Surrogate-model predictions

compound & symmetry & case & method & result \\
\hline
C-type Y2O3 & - & one As atom in place of a host Y atom with the Si-on-O substitution as its nearest neighbour & ML-estimated HSE06 & binding energy in the neutral charge state 3.19 eV \\
InGaZnO4 & P2/m & single Ge atom replacing Ga immediately neighbouring the Zn-on-Ga substitution, an ordered alloy & ML-predicted HSE06 & charge-conserving binding energy for Ge_Ga(+1) + Zn_Ga(0) → Ge_Ga–Zn_Ga(+1) 0.12 eV \\
monoclinic HfO2 & - & Mo on Hf's site next to interstitial H & ML-HSE06 & binding energy of the +2 complex -0.19 eV \\
wurtzite GaN & - & In on Ga's site next to a vacancy of N & surrogate HSE06 & binding energy (positive if they attract) (Fermi level at the valence band's top) 0.08 eV \\
α-quartz GeO2 & P3121 & complex of P in place of one O atom and Sb at a Ge site & ML-predicted HSE06 & complex binding energy for total charge -1 0.97 eV \\
orthorhombic Si2N2O & - & nearest-neighbour pair of an extra Ni atom between lattice sites and C at a site normally held by O & ML-HSE06 & Fermi-level-dependent binding energy at the conduction band's bottom -0.16 eV \\
SiGe, ordered as zinc blende (the real alloy is random) & - & 1NN complex of one C atom in an interstitial position with one Nb atom in place of a host Si atom & ML-HSE06 & defect-pair binding energy for Nb_Si(0) + C_i(0) → Nb_Si–C_i(0) 0.87 eV \\
bulk 2H-MoS2 & - & magnesium substituting for molybdenum beside a chlorine atom occupying a sulfur site & estimated HSE06 & equilibrium binding energy at the conduction band's bottom 1.25 eV \\
β-Si3N4 & - & one Fe atom in an interstitial position with a single N atom replacing Si as its nearest neighbour & estimated HSE06 & complex binding energy with E_F at mid-gap 3.47 eV \\
rutile SnO2 & - & interstitial Cl beside a Sr_Sn substitution & estimated HSE06 & binding energy (positive if they attract) (Sr_Sn(0) + Cl_i(+1) → Sr_Sn–Cl_i(+1)) 1.27 eV \\
4H-SiC & - & Be_Si-Na_i complex & ML-HSE06 & binding energy (Fermi level at the conduction band's bottom) 1.7 eV \\
cuprite Cu2O & - & Na on the Cu site paired with W at a Cu site & ML-HSE06 & pair binding energy at total charge +1 0.19 eV \\
bulk 2H-WS2 & - & substitutional Ga on the W sublattice next to a missing S atom & surrogate HSE06 & pair binding energy at total charge -2 0.62 eV \\
zinc-blende GaAs & F-43m & complex of substitutional lithium on the gallium sublattice and an extra, interstitial gallium atom & estimated HSE06 & binding energy of the neutral pair 3.56 eV \\
α-SnO & P4/nmm & 1NN complex of Y substituting for Sn with Te substituting for O & ML-estimated HSE06 & neutral complex dissociation energy 0.13 eV \\
zinc-blende GaP & - & complex of indium on the gallium site and an extra, interstitial lithium atom & ML-estimated HSE06 & E_B (neutral) 0.06 eV \\